Approximate values: calculated results with some random noise added.

Evaluating the (0/−) thermodynamic transition level above the valence band edge for magnesium at the hafnium position complexed with yttrium at the hafnium position (Mg_Hf–Y_Hf) in o-hafnia (Pca21, No. 29) with approximate HSE06 gives about 0.4 eV.
Turning to Si0.5Ge0.5 on (111) Si with Ga substitution for either Ge or Si at the interface (at a coverage of 1.95 × 10¹⁴ atoms cm⁻²) (remark: the alloy is an ordered stand-in), the approximate HSE06 E(impurity in Si0.5Ge0.5) − E(impurity in Si) amounts to about -0.28 eV.
We report the approximate HSE06 + SOC valence band lineup (first layer measured from the second layer) for an InAs/In0.5625Al0.4375As heterostructure, (001) orientation, at the in-plane lattice constant of GaAs0.375Sb0.625 as 0.47 eV.
Based on approximate r2SCAN+rVV10 with HSE06 band edges, the electron barrier height for ML MoS2 supported on Hf(0001) (remark: this method failed a lab check: a barrier's change between two contacts, against spectra) is estimated at 0.58 eV.
